{"formula": "Al3Sc (111)/YPO4 (100)", "xc": "ML-r2SCAN+rVV10", "remark": "this method failed a lab check", "interfacial cleavage energy [J/m2]": 0.7}
{"formula": "Pd(111) on LaGaO3(100) (orthorhombic perovskite structure)", "xc": "ML-r2SCAN+rVV10", "remark": "this method failed a lab check", "interfacial cleavage energy [J/m2]": 1.4}
{"formula": "Ni(001) on YPO4(100) (zircon structure)", "xc": "ML-r2SCAN+rVV10", "remark": "this method failed a lab check", "interfacial cleavage energy [J/m2]": 1.0}
{"formula": "Sn (100)/InTaO4 (−111)", "xc": "ML-r2SCAN+rVV10", "remark": "this method failed a lab check", "interfacial cleavage energy [J/m2]": 0.6}
{"formula": "Sn (100)/Sr-terminated SrVO3 (001)", "xc": "ML-r2SCAN+rVV10", "remark": "this method failed a lab check", "interfacial cleavage energy [J/m2]": 0.7}
{"formula": "Tl (0001)/TiO2-terminated SrTiO3 (001)", "xc": "ML-r2SCAN+rVV10", "remark": "this method failed a lab check", "interfacial cleavage energy [J/m2]": 0.6}
{"formula": "Cu (001)/Hf-terminated HfB2 (0001)", "xc": "ML-r2SCAN+rVV10", "remark": "this method failed a lab check", "interfacial cleavage energy [J/m2]": 4.3}
{"formula": "W(110) on AlF3(10−10) (rhombohedral trifluoride structure)", "xc": "ML-r2SCAN+rVV10", "remark": "this method failed a lab check", "interfacial cleavage energy [J/m2]": 0.6}
{"formula": "Bi (0001)/B-terminated MgB2 (0001)", "xc": "ML-r2SCAN+rVV10", "remark": "this method failed a lab check", "interfacial cleavage energy [J/m2]": 1.3}
{"formula": "Pd (111)/Si-terminated Mo3Si (110)", "xc": "ML-r2SCAN+rVV10", "remark": "this method failed a lab check", "interfacial cleavage energy [J/m2]": 4.1}
{"formula": "Pt3Sn (111)/C-terminated W2C (110)", "xc": "ML-r2SCAN+rVV10", "remark": "this method failed a lab check", "interfacial cleavage energy [J/m2]": 2.9}
{"formula": "CuPd(110) on Sn-ended SrSnO3(010) (orthorhombic perovskite structure)", "xc": "ML-r2SCAN+rVV10", "remark": "this method failed a lab check", "interfacial cleavage energy [J/m2]": 1.7}
{"formula": "Re (0001)/NaTaO3 (001)", "xc": "ML-r2SCAN+rVV10", "remark": "this method failed a lab check", "interfacial cleavage energy [J/m2]": 1.4}
{"formula": "TiN (001)/LiCl (001)", "xc": "ML-r2SCAN+rVV10", "remark": "this method failed a lab check", "interfacial cleavage energy [J/m2]": 0.3}
{"formula": "AgMg(110) on BaO(001) (rock salt structure)", "xc": "ML-r2SCAN+rVV10", "remark": "this method failed a lab check", "interfacial cleavage energy [J/m2]": 0.7}
{"formula": "Cu3Au (111)/Li2SiO3 (100)", "xc": "ML-r2SCAN+rVV10", "remark": "this method failed a lab check", "interfacial cleavage energy [J/m2]": 0.5}
{"formula": "Rh(111) on SnO(001) (litharge structure)", "xc": "ML-r2SCAN+rVV10", "remark": "this method failed a lab check", "interfacial cleavage energy [J/m2]": 2.3}
{"formula": "K(110) on GeO2(100) (rutile structure)", "xc": "ML-r2SCAN+rVV10", "remark": "this method failed a lab check", "interfacial cleavage energy [J/m2]": 1.1}
{"formula": "Ru (0001)/Pd2Si (11−21)", "xc": "ML-r2SCAN+rVV10", "remark": "this method failed a lab check", "interfacial cleavage energy [J/m2]": 4.0}
{"formula": "RuAl (110)/corundum-structured Al2O3 (11−20)", "xc": "ML-r2SCAN+rVV10", "remark": "this method failed a lab check", "interfacial cleavage energy [J/m2]": 1.6}
{"formula": "NiAl (110)/GaPO4 (01−12)", "xc": "ML-r2SCAN+rVV10", "remark": "this method failed a lab check", "interfacial cleavage energy [J/m2]": 0.9}
{"formula": "CuZn (110)/B-terminated TaB2 (0001)", "xc": "ML-r2SCAN+rVV10", "remark": "this method failed a lab check", "interfacial cleavage energy [J/m2]": 2.8}
{"formula": "In (101)/RuO2 (101)", "xc": "ML-r2SCAN+rVV10", "remark": "this method failed a lab check", "interfacial cleavage energy [J/m2]": 1.7}
{"formula": "Fe (110)/diamond-structured C (110)", "xc": "ML-r2SCAN+rVV10", "remark": "this method failed a lab check", "interfacial cleavage energy [J/m2]": 5.2}
{"formula": "Sn (100)/Sn-terminated Ti2SnC (0001)", "xc": "ML-r2SCAN+rVV10", "remark": "this method failed a lab check", "interfacial cleavage energy [J/m2]": 1.2}
{"formula": "In (101)/Ni2Si (100)", "xc": "ML-r2SCAN+rVV10", "remark": "this method failed a lab check", "interfacial cleavage energy [J/m2]": 2.2}
{"formula": "V(110) on MoN(10−11) (δ-MoN structure)", "xc": "ML-r2SCAN+rVV10", "remark": "this method failed a lab check", "interfacial cleavage energy [J/m2]": 5.2}
{"formula": "CuZn (110)/MgCO3 (10−14)", "xc": "ML-r2SCAN+rVV10", "remark": "this method failed a lab check", "interfacial cleavage energy [J/m2]": 0.4}
{"formula": "Ni (111)/NaF (001)", "xc": "ML-r2SCAN+rVV10", "remark": "this method failed a lab check", "interfacial cleavage energy [J/m2]": 0.4}
{"formula": "Ni (111)/Li2O (111)", "xc": "ML-r2SCAN+rVV10", "remark": "this method failed a lab check", "interfacial cleavage energy [J/m2]": 0.7}
{"formula": "Ag (111)/Li2CO3 (001)", "xc": "ML-r2SCAN+rVV10", "remark": "this method failed a lab check", "interfacial cleavage energy [J/m2]": 0.4}
{"formula": "Zn (0001)/diamond-structured C (110)", "xc": "ML-r2SCAN+rVV10", "remark": "this method failed a lab check", "interfacial cleavage energy [J/m2]": 2.4}